According to ML-DFT-r2SCAN, the (20-1) facet of Ca4ZnO5 in C2/m has a valence band maximum below the vacuum level of 4.46 eV.
According to ML-r²SCAN+rVV10, the (110) facet of CaB2O4 in Pnnm has a valence band maximum below the vacuum level of 6.38 eV.
At the ML-DFT-r2SCAN level, the (11-20) facet of proustite Ag3AsS3 shows a valence band maximum below the vacuum level of 5.31 eV.
At the ML-r²SCAN+rVV10 level, the (100) facet of EuAg2SiSe4 in I222 shows a valence band maximum below the vacuum level of 4.60 eV.
According to ML-DFT-r2SCAN, the (201) facet of NaLu2O2(BO3) in Pbam has a valence band maximum below the vacuum level of 5.11 eV.
According to ML-r²SCAN+rVV10, the (110) facet of NaGa5S8 in Cmc21 has a valence band maximum below the vacuum level of 6.24 eV.
At the ML-r²SCAN+U+rVV10 level, the (001) facet of KGdCuO3 in P21/m shows a valence band maximum below the vacuum level of 2.80 eV.
At the ML-DFT-r2SCAN level, the (100) facet of K2CaSi5O4S8 in I4/mcm shows a valence band maximum below the vacuum level of 5.87 eV.
According to ML-r²SCAN+D4, the (10-1) facet of Bi2AlS4Br in C2/m has a valence band maximum below the vacuum level of 6.44 eV.
At the ML-DFT-r2SCAN level, the (010) surface of Ba2ScAlO5 in Ima2 shows a valence band maximum below the vacuum level of 5.12 eV.
At the ML-r²SCAN+rVV10 level, the (010) facet of Tl2SrMo4Si4O20 in Pc shows a valence band maximum below the vacuum level of 5.62 eV.
At the ML-r²SCAN+rVV10 level, the (111) surface of K2LiLuH6 in Fm-3m shows a valence band maximum below the vacuum level of 4.39 eV.